Task: estimate the ML-r2SCAN meta-GGA result for the interface between NbFe and a-HfO2 (remark: a learned potential made the glass; this method failed a lab check).
Answer: effective metal work function 3.7 eV

Q: What does ML-r2SCAN meta-GGA give for LiPd2Al4 [R3m]?
A: The enthalpy of formation is -0.6 eV/atom.

Q: What does ML-r2SCAN meta-GGA give for a dilute Si solute in Au [Fm-3m]?
A: The enthalpy of dissolution of the solute from its elemental form is 1.0 eV.

Q: What does ML-r²SCAN+U and HSE06 give for Ba2CeUO6 [C2/m]?
A: The electronic dielectric constant is 4.0.

Q: What does ML-HSE06 hybrid DFT give for Ta on Sr's site in SrTe [Fm-3m] (remark: further charges may be stable)?
A: The (0/−) thermodynamic transition level above the valence band edge is 2.5 eV.

Task: estimate the ML-r²SCAN+rVV10 with HSE06 band edges result for 1L h-BN/Fe(110) (remark: this method failed a lab check).
Answer: Ec − EF at the interface 2.2 eV

Q: What does ML-DFT-LDA give for CeVSb3 [Pbcm]?
A: The predicted band gap is 0.0 eV.

Task: estimate the ML-r²SCAN+rVV10 with HSE06 band edges result for the Pt3Sn(111)/LiCl(001) interface.
Answer: Ec − EF at the interface 4.6 eV

Q: What does ML-r2SCAN meta-GGA give for Re in W at 500 K?
A: The grain boundary segregation free energy is -0.6 eV.

Task: estimate the ML model of the study of adsorption in HSE06+D4 (starting from r²SCAN+rVV10's structures) result for the (010) surface of CaTi3N2 [Amm2].
Answer: E_ads of CO (HSE06+D4) -2.8 eV

Task: estimate the ML-r²SCAN with HSE06's shift result for amorphous Se40Si39S21 (remark: a learned potential made the glass; this method failed a lab check).
Answer: predicted Tauc-plot optical bandgap 2.6 eV

Q: What does ML-HSE06 + SOC give for ZnSe0.25Te0.75/Hg0.4375Mg0.5625Se0.8125Te0.1875 on AlSb(001) (remark: this method failed a lab check)?
A: The Ev(ZnSe0.25Te0.75) - Ev(Hg0.4375Mg0.5625Se0.8125Te0.1875) is 0.6 eV.

Q: What does ML-HSE06 + SOC give for the Si1−xSnx (x = 0.03125)–Si1−xGex (x = 0.0625) heterointerface on Si0.75Ge0.25(001) (remark: this method failed a lab check)?
A: The Ev(Si0.96875Sn0.03125) - Ev(Si0.9375Ge0.0625) is 0.0 eV.

Q: What does ML-r2SCAN meta-GGA give for Mg7Al10O2 [R-3m]?
A: The bulk modulus is 74 GPa.

Task: estimate the ML-r²SCAN+rVV10 with HSE06 band edges result for Ni(001) on SrF2(110) (fluorite structure).
Answer: Ec − EF at the interface 3.7 eV

Q: What does ML-r²SCAN+rVV10 give for the Cd(0001)/β-gallia-structured Al2O3(100) interface (remark: this method failed a lab check)?
A: The W_sep is 0.4 J m-2.